Within ML-r2SCAN+rVV10, Pt3Te4(0001) covered by trigonal SiO2(10-10) (remark: this method failed a lab check) is found to have a work of separation of 0.83 J/m².